* Y₂HfNb₂Ni₂O₁₅ in Pnna: ML-r2SCAN meta-GGA shear modulus 67 GPa
* Y₂HfSc₆Te₈Se₁₂ in P2₁: ML-r2SCAN+rVV10 shear modulus 24.5 GPa
* Pd₄GeAs in Pnma: ML-r2SCAN meta-GGA shear modulus 31.2 GPa
* CaLa₃Ni₆Rh₁₈W₄ in P4/mmm: ML-r2SCAN meta-GGA shear modulus 87 GPa
* AgNaDy2O4 in R-3m: ML-r2SCAN meta-GGA shear modulus 37.0 GPa
* Ta₂Si₂O₈(SeO₄) in Cc: ML-r2SCAN meta-GGA shear modulus 45.7 GPa
* LaCu₅Ga₇ intermetallic in Imm2: ML-r2SCAN meta-GGA shear modulus 55 GPa
* TiVZn intermetallic in P4mm: ML-r2SCAN meta-GGA shear modulus 58 GPa